RbSrAsTe3 (P21/c), (100) surface by ML-r²SCAN+rVV10 => ionization potential 4.09 eV
Sb3Ni on a-HfSiO4 by ML-DFT-r2SCAN (remark: a learned potential made the glass; this method failed a lab check) => effective work function 4.77 eV
SrGaTaO5 (C2/c), Pt on Ta's site, in the growth that favours it most by ML-r²SCAN with HSE06 band edges (remark: further charges may be stable) => formation energy with Fermi level in mid gap 0.99 eV
a-Ge13As46Te41 (at.%) by ML-DFT-r2SCAN (remark: a learned potential made the glass) => static dielectric constant 20.3
tetragonal Ba3In2O6 (001) on hexagonal GaS (0001) by ML-r²SCAN+rVV10 with HSE06 band edges => valence offset (film less substrate) 0.81 eV
CsIr2As2 (I4/mmm, tetragonal) by ML-DFT-r2SCAN => formation energy -0.52 eV/atom
interface of NaSbO3 with LaAl0.75Lu0.25O3 (substrate: BaTiO3(001)) by an ML model of a dielectric-dependent hybrid + spin-orbit coupling (remark: this method failed a lab check) => hole barrier from the first layer into the second -0.83 eV
a-Y65Ge11S24 (at.%) by ML-r²SCAN+rVV10 (remark: a learned potential made the glass) => formation energy -1.11 eV/atom
RbP5 (Pmc21, orthorhombic), O(P) by ML-r²SCAN with HSE06 band edges (remark: further charges may be stable) => transition level above valence band (0/-1) 1.18 eV
Hf5N2 (C2/m) by ML-DFT-r2SCAN => resistivity at 300 K 83 μΩ cm
MgDy2CuO5 (Pnma, orthorhombic) by ML-DFT-r2SCAN => hole mass 11.5 m_e
MnSiS3 (R-3, rhombohedral) by ML-r²SCAN+rVV10 and HSE06 => electronic permittivity 6.19